ML-r2SCAN predicts that melt-quenched amorphous Al2O3-TiO2 (37.9 mol% Al2O3, balance TiO2) (remark: a learned potential made the glass) has a static k value of 16.4.

ML-r2SCAN predicts that melt-quenched amorphous Si0.51Ca0.39B0.1OxNy (N/(N+O) = 0.44) (remark: a learned potential made the glass) has a static k value of 9.9.

ML-r2SCAN predicts that amorphous P88Ni12 oxide (remark: a learned potential made the glass) has a static k value of 5.46.

ML-r2SCAN predicts that melt-quenched amorphous Ge6Sb44Te50 (remark: a learned potential made the glass) has a static k value of 41.6.

ML-r2SCAN gives amorphous In52Ge26Zr22 oxide (remark: a learned potential made the glass) a static k value of 15.4.

ML-r2SCAN predicts that melt-quenched amorphous SnO2-Nb2O5-Ga2O3-SiO2 (19.9 mol% SiO2, 16.6 mol% Nb2O5 and 15.9 mol% Ga2O3, balance SnO2) (remark: a learned potential made the glass) has a static k value of 12.9.

ML-r2SCAN gives melt-quenched amorphous ZnO-SiO2-SnO2-In2O3 (30.5 mol% SiO2, 20 mol% SnO2 and 5.3 mol% In2O3, balance ZnO) (remark: a learned potential made the glass) a static k value of 10.6.

ML-r2SCAN gives amorphous Ag86Ti14 oxide (remark: a learned potential made the glass) a static k value of 18.3.

ML-r2SCAN predicts that amorphous In42Se38Bi20 (remark: a learned potential made the glass) has a static k value of 29.1.

ML-r2SCAN predicts that amorphous Sn49Zn34Al17 oxide (remark: a learned potential made the glass) has a static k value of 13.6.

ML-r2SCAN gives melt-quenched amorphous La2O3/Ta2O5-doped HfO2 (20.5 mol% La2O3 and 3.7 mol% Ta2O5) (remark: a learned potential made the glass) a static k value of 21.3.

ML-r2SCAN predicts that melt-quenched amorphous SiO2-P2O5-K2O (17.6 mol% P2O5 and 13.1 mol% K2O, balance SiO2) (remark: a learned potential made the glass) has a static k value of 4.94.